Calculated results with some random noise added

α-quartz SiO2, P_Si substitutional defect next to a single H interstitial | approximate HSE06 | E_B (neutral) 4.35 eV
α-Al2O3 (R-3c), Y on Al's site next to a vacancy of O | approximate HSE06 (remark: a lower state of Y_Al–v_O(+3) may be missing) | binding energy for E_F pinned at the valence band's top 0.67 eV
polar orthorhombic HfO2, substitutional N on the O sublattice paired with N replacing an O atom | approximate HSE06 | energy released by the reaction N_O(-1) + N_O(-1) → N_O–N_O(-2) -0.12 eV
GaAs (F-43m), vacancy-mediated Hf diffusion, zinc-blende, on Ga's site, paired with a vacancy of Ga, charge -2 | approximate r2SCAN | rate-limiting migration barrier (in all three dimensions) 1.84 eV
4H-SiC, Cl on C's site next to interstitial N | approximate HSE06 (remark: Cl_C–N_i(+2) is lower with its parts further apart; N_i can rearrange into a lower defect) | Fermi-level-dependent binding energy at the valence band's top -2.06 eV
wurtzite GaN, C on Ga's site next to C on N's site | approximate HSE06 | neutral-state association energy 3.44 eV
diamond cubic Si, single Si vacancy paired with one Zn atom in place of a host Si atom at nearest-neighbour distance | approximate HSE06 | binding energy (positive if they attract) (Zn_Si(-2) + v_Si(0) → Zn_Si–v_Si(-2)) 1.75 eV
Hf0.5Zr0.5O2 in hafnia's polar orthorhombic form, with Hf and Zr in alternate (001) planes, Sc substituting for Hf adjacent to Si at a site normally held by Hf | approximate HSE06 (remark: some electrons of Sc_Hf–Si_Hf(-2) may be the host's own) | ε(-1/-2) − E_V 5.04 eV
cassiterite (SnO2), complex of N at an O site and a H_i interstitial | approximate HSE06 | ε(+2/+1) − E_V 0.67 eV
zircon, ZrSiO4, La_Zr-La_Zr pair | approximate HSE06 | energy of the +2/0 transition above the valence band top 0.13 eV
ZnO (P63mc), -1 state of F atom at an interstitial site, wurtzite | approximate HSE06 | long-range migration barrier (within the (0 0 1) plane) 1.34 eV
HfSiO4, Ta_int, q = +5, zircon-type | approximate r2SCAN | energy barrier for diffusion (excluding formation) (along [0 0 1]) 1.72 eV
Y2O3 (Ia-3), Pt(i)^0, bixbyite | approximate HSE06 | migration enthalpy (in all three dimensions) 1.34 eV
bixbyite In2O3, interstitial F beside a F_i interstitial | approximate HSE06 (remark: F_i–F_i(0) can rearrange into a lower defect; F_i–F_i can rearrange into a lower defect) | transition level above valence band (0/-1) 1.09 eV
rhombohedral LiTaO3, Be_int, q = +2 | approximate r2SCAN | migration enthalpy (within the (0 0 1) plane) 0.54 eV
monoclinic Ga2O3, single Si atom replacing Ga directly beside one H atom in an interstitial position | approximate HSE06 | binding energy (positive if they attract) (Si_Ga(+1) + H_i(+1) + 2 e⁻ → Si_Ga–H_i(0)) -0.28 eV
monoclinic ZrO2 (P21/c), Sr on Zr's site next to a vacancy of O | approximate HSE06 | 0/-1 level below the conduction band minimum 1.6 eV
InGaZnO4 (P2/m), Ga on Zn's site next to a vacancy of In, an ordered alloy | approximate HSE06 (remark: Ga_Zn–v_In can rearrange into a lower defect) | complex binding energy with E_F at the conduction band's bottom 1.07 eV
bixbyite Sc2O3, W interstitial in the +6 charge state | approximate r2SCAN (remark: r2SCAN's barrier changed by -1.05 eV from the smaller supercell to the larger, so it may not be converged in the cell's size; In r2SCAN a form with the displaced host atom further from the guest, or the host further rearranged, lies up to 1.3 eV below the lowest compact form) | kinetic barrier to long-range diffusion (in all three dimensions) 2.21 eV
wurtzite AlN, Hf_Al-H_i complex | approximate HSE06 | transition level below conduction band (0/-1) 0.84 eV
CaF2 (Fm-3m), interstitial Au diffusion, fluorite-type, charge -1 | approximate HSE06 (remark: In r2SCAN a form with the displaced host atom further from the guest, or the host further rearranged, lies up to 0.6 eV below the lowest compact form; The lowest form's or the saddle's largest moves, in the smaller cell and then in HSE06, add up to over 0.8 Å, so HSE06's value is less sure) | hopping barrier for long-range diffusion (within the (1 1 1) plane) 0.39 eV
GeO2 (P3121), C substituting O and migrating via a O vacancy with charge 0, α-quartz, unpaired electrons: 2 | approximate r2SCAN | migration barrier (in all three dimensions) 2.89 eV
SiGe (F-43m), migration of interstitial B, ordered zinc-blende, charge +1 | approximate HSE06 | migration barrier (in all three dimensions) 0.44 eV
zinc-blende InP, N on P's site next to O on P's site | approximate HSE06 | ε(+1/0) measured down from the conduction band edge -0.12 eV
diamond, Be on C's site next to Ge on C's site | approximate HSE06 | binding energy (positive if they attract) (Fermi level at mid-gap) 1.42 eV